ML-HSE06 on a learned potential's paths gives Mn migration by the vacancy mechanism in Mn3Hf2O7 (I4/mmm) (charge: 2, path: the easiest) a migration barrier of 0.92 eV.
ML-r²SCAN on a learned potential's paths gives V_Zn migration in InO6TaZn2 (#146) (ion charge: 1, path: the easiest) a migration barrier of 1.67 eV.
ML-HSE06 on a learned potential's paths gives V_O migration in ErLa3O6 (#206) (ion charge: -2, path: the easiest) a migration barrier of 0.73 eV.
ML-r²SCAN on a learned potential's paths predicts that V_Al migration in Al3O7P (#160) (ion charge: 3, path: the easiest) has a migration barrier of 1.39 eV.
ML-HSE06 on a learned potential's paths gives V_O migration in Ba(IO3)2 (barium iodate) (#14) (ion charge: -2, path: the easiest) a migration barrier of 0.58 eV.
ML-r²SCAN on a learned potential's paths predicts that Nb migration by the vacancy mechanism in CoNb7 (Fm-3m) (path: the easiest) has a migration barrier of 0.66 eV.
ML-r²SCAN on a learned potential's paths predicts that Se hopping between interstitial positions in AlInSe4Zn (#82) (path: the easiest) has a migration barrier of 0.48 eV.
ML-r²SCAN on a learned potential's paths gives Te hopping between interstitial positions in Ge4Ni2Te (#227) (path: the easiest) a migration barrier of 0.40 eV.
ML-r²SCAN on a learned potential's paths gives O hopping between interstitial positions in C12Mn3O8Pt21 (#12) (path: the easiest) a migration barrier of 1.26 eV.
ML-r²SCAN on a learned potential's paths predicts that V_Mg migration in CuMg8Sc3 (#59) (path: the easiest) has a migration barrier of 0.36 eV.
ML-r²SCAN on a learned potential's paths predicts that V_O migration in GeO2 (germanium dioxide) (#6) (ion charge: -2, path: the easiest) has a migration barrier of 1.12 eV.
ML-r²SCAN on a learned potential's paths gives V_Sc migration in Ga3ScZr (#63) (path: the easiest) a migration barrier of 2.02 eV.
ML-r²SCAN+rVV10 on a learned potential's paths predicts that Y migration by the interstitial mechanism in YGaSeO2 (P1) (charge: 3, path: the easiest) has a migration barrier of 1.60 eV.
ML-r²SCAN on a learned potential's paths predicts that Ca hopping between interstitial positions in Ca2GeHgS4 (#121) (ion charge: 1, path: the easiest) has a migration barrier of 0.54 eV.
ML-HSE06 on a learned potential's paths predicts that v_O migration in O6SbSrV (#163) (ion charge: -2, path: the easiest) has a migration barrier of 0.90 eV.
ML-r²SCAN+U on a learned potential's paths predicts that V_Fe migration in AlFeO6Rh2 (#187) (ion charge: 2, path: the easiest) has a migration barrier of 1.68 eV.